Machine-learning estimates, not calculations

P4/mmm MnPd(110) on P6/mmm YGa2(0001)
functional: estimated r2SCAN+rVV10
work of interfacial separation: 2.9 J/m2